Within ML-r2SCAN+rVV10 with HSE06 band edges, orthorhombic OsSb₂(010) grown on rhombohedral LaAlO₃(112̄0) is found to have a valence offset (film less substrate) of 2.6 eV. tetragonal YPO₄(100) grown on tetragonal SrO₂(001) was studied in ML-r2SCAN+rVV10 with HSE06 band edges, where its valence offset (film less substrate) equals -1.8 eV. cubic ZnS(100) grown on cubic Si(111) was studied in ML-r2SCAN+rVV10 with HSE06 band edges, where its valence offset (film less substrate) equals -1.4 eV. P3121 BaZnO2(10-12) on Pnma Ca2Si(001) was studied in ML-r2SCAN+rVV10 with HSE06 band edges, where its valence offset (film less substrate) equals -3.4 eV. Within ML-r2SCAN+rVV10 with HSE06 band edges, cubic Mg₂Ge(110) grown on tetragonal ZnSnAs₂(110) is found to have a valence offset (film less substrate) of 0.4 eV. tetragonal CuGaS₂(110) grown on monoclinic SrGeO₃(101̄) was studied in ML-r2SCAN+rVV10 with HSE06 band edges, where its valence offset (film less substrate) equals 3.1 eV. Within ML-r2SCAN+rVV10 with HSE06 band edges, cubic K₂Te(110) grown on tetragonal BiOCl(001) is found to have a valence offset (film less substrate) of 3.0 eV. cubic In₂O₃(100) grown on trigonal ZrSe₂(0001) was studied in ML-r2SCAN+rVV10 with HSE06 band edges, where its valence offset (film less substrate) equals -2.1 eV. orthorhombic SrSnO₃(001) grown on orthorhombic Sb₂S₃(100) was studied in ML-r2SCAN+rVV10 with HSE06 band edges, where its valence offset (film less substrate) equals -2.2 eV. Within ML-r2SCAN+rVV10 with HSE06 band edges, tetragonal KGa₃(112) grown on cubic GaSb(110) is found to have a valence offset (film less substrate) of 0.0 eV. Within ML-r2SCAN+rVV10 with HSE06 band edges, cubic Mg₃P₂(100) grown on rhombohedral Bi₂Te₂Se(0001) is found to have a valence offset (film less substrate) of 0.0 eV. Within ML-r2SCAN+rVV10 with HSE06 band edges, cubic CdS(110) grown on monoclinic MgV₂O₆(001), coincidence cell 3 is found to have a valence offset (film less substrate) of 1.4 eV. Within ML-r2SCAN+rVV10 with HSE06 band edges, tetragonal AgAlTe₂(101) grown on cubic Gd₃Ga₅O₁₂(110) (remark: 4f levels left out) is found to have a valence offset (film less substrate) of 3.0 eV. cubic La₂Zr₂O₇(110) grown on tetragonal BaTiO₃(110) was studied in ML-r2SCAN+rVV10 with HSE06 band edges, where its valence offset (film less substrate) equals -0.1 eV. monoclinic ZrS₃(001) grown on cubic BN(110) was studied in ML-r2SCAN+rVV10 with HSE06 band edges, where its valence offset (film less substrate) equals 1.1 eV. monoclinic Bi₂Se₃O₁₀(100) grown on cubic PbTe(100) was studied in ML-r2SCAN+rVV10 with HSE06 band edges, where its valence offset (film less substrate) equals -3.9 eV. Within ML-r2SCAN+rVV10 with HSE06 band edges, cubic LiCl(100) grown on cubic BeS(110), coincidence cell 3 is found to have a valence offset (film less substrate) of -1.6 eV. SnSe(010) (Cmcm) grown on cubic GaAs(111)A, coincidence cell 3 was studied in ML-r2SCAN+rVV10 with HSE06 band edges, where its valence offset (film less substrate) equals 0.0 eV. Within ML-r2SCAN+rVV10 with HSE06 band edges, I-42d CuAlS2(110) on Fd-3m C(110), fit 2 is found to have a valence offset (film less substrate) of -0.1 eV. cubic BN(100) grown on orthorhombic Sb₂Se₃(100) was studied in ML-r2SCAN+rVV10 with HSE06 band edges, where its valence offset (film less substrate) equals -0.9 eV. rhombohedral CdCN₂(011̄2) grown on cubic Bi₁₂SiO₂₀(100) was studied in ML-r2SCAN+rVV10 with HSE06 band edges, where its valence offset (film less substrate) equals 1.0 eV. cubic Mg₂Ge(111) grown on hexagonal YCuO₂(112̄2) was studied in ML-r2SCAN+rVV10 with HSE06 band edges, where its valence offset (film less substrate) equals 2.5 eV. Within ML-r2SCAN+rVV10 with HSE06 band edges, rhombohedral CsICl₂(011̄2) grown on cubic Ge(110) is found to have a valence offset (film less substrate) of -1.5 eV. Within ML-r2SCAN+rVV10 with HSE06 band edges, Pm-3m KMgF3(100) on F-43m ZnS(100) is found to have a valence offset (film less substrate) of -3.6 eV.